- orthorhombic Cs3TbSi3O8(OH)2 [Pnma]: ML-r2SCAN shifted to the HSE06 gap (remark: 4f levels left out) estimated absorption onset relative to the band gap 0.626 eV
- tetragonal lanthanum arsenate [I41/amd]: ML-r2SCAN shifted to the HSE06 gap estimated absorption onset relative to the band gap 0.374 eV